Rough figures, taken from calculations and perturbed at random

{"compound": "silicon-I", "system": "Bi_Si-Si_i pair", "method": "approximate hybrid DFT (HSE06)", "pairing energy (EF = Ev + Eg/2, > 0 is attractive) [eV]": -0.35}
{"compound": "monoclinic hafnia", "system": "Mg_Hf-Cu_i pair", "method": "approximate hybrid DFT (HSE06)", "pairing energy (Mg_Hf′′ + Cu_i′ ⇌ (Mg_Hf-Cu_i)′′′, > 0 is attractive) [eV]": 0.49}
{"compound": "monoclinic ZrO2", "space_group": "P21/c", "system": "C on O's site next to Sc on Zr's site", "method": "approximate hybrid DFT (HSE06)", "pairing energy (C_O•• + Sc_Zr′ ⇌ (C_O-Sc_Zr)•, > 0 is attractive) [eV]": 1.04}
{"compound": "alpha-aluminum oxide", "system": "F_O-La_Al pair", "method": "approximate hybrid DFT (HSE06)", "remark": "the host may rearrange around F_O–La_Al(+3)", "pairing energy (F_O• + La_Al•• ⇌ (F_O-La_Al)•••, > 0 is attractive) [eV]": 0.2}